Surrogate-model predictions

Q: What does estimated HSE06 give for a complex of a Cu-for-Hf substitution and Na at an interstitial site in polar orthorhombic hafnium oxide in Pca2₁, #29?
A: The binding energy of the complex ((Cu_{Hf}–Naᵢ)⁰ from Cu_{Hf}⁻ + Naᵢ⁺, positive if bound) is 1.1 eV.

Q: What does ML-predicted HSE06 give for F on C's site next to Mg on C's site in 4H-SiC in P63mc?
A: The binding energy of the complex ((F_{C}–Mg_{C})³⁺ from F_{C}³⁺ + Mg_{C}⁰, positive if bound) is 1.7 eV.

Task: estimate the estimated HSE06 result for a complex of C on a lattice site and vanadium on a lattice site in silicon.
Answer: binding energy of the complex ((C_{Si}–vanadium_{Si})⁻ from C_{Si}⁰ + vanadium_{Si}⁻, positive if bound) 0.63 eV

Q: What does ML-HSE06 give for a complex of a B-for-Al substitution and a C-for-O substitution in corundum (alumina)?
A: The binding energy of the complex ((B_{Al}–C_{O})³⁺ from B_{Al}⁰ + C_{O}³⁺, positive if bound) is 2.69 eV.

Q: What does estimated HSE06 give for a complex of a Mn-for-Si substitution and a Mo-for-Si substitution in zircon-type ZrSiO₄?
A: The binding energy of the complex ((Mn_{Si}–Mo_{Si})⁻ from Mn_{Si}⁻ + Mo_{Si}⁰, positive if bound) is 0.77 eV.

Q: What does ML-HSE06 give for As on Ge's site next to O on Ge's site in diamond-cubic Ge in Fd-3m?
A: The binding energy of the complex (Fermi level at the valence band maximum, positive if bound) is 0.53 eV.

Task: estimate the ML-HSE06 result for a complex of a Sc-for-Ga substitution and a Zn-for-Ga substitution in gallium arsenide.
Answer: binding energy of the complex (neutral defects, positive if bound) 0.01 eV

Task: estimate the ML-predicted HSE06 result for a complex of a C-for-N substitution and a Ti-for-Ga substitution in gallium nitride.
Answer: binding energy of the complex (neutral defects, positive if bound) 2.82 eV